Rough figures, taken from calculations and perturbed at random

Task: estimate the approximate HSE06 result for the sulfur-silicon pair (SO–SiHf) in monoclinic hafnium oxide (P21/c) (remark: the host may rearrange around S_O–Si_Hf(+8); S_O–Si_Hf(+8) may not be converged; S_O(+8) may not be converged; a level of S_O–Si_Hf may be missing).
Answer: pair binding energy (S_O⁸⁺ + Si_Hf⁰ -> (S_O-Si_Hf)⁸⁺, > 0 is attractive) 3.18 eV

Task: estimate the approximate HSE06 result for the titanium-vacancy pair (TiZr–VZr) in m-zirconia (remark: the host may rearrange around Ti_Zr–v_Zr(0); Ti_Zr–v_Zr can rearrange into a lower defect; the host may rearrange around v_Zr(0); v_Zr can rearrange into a lower defect).
Answer: pair binding energy (neutral defects, > 0 is attractive) 0.44 eV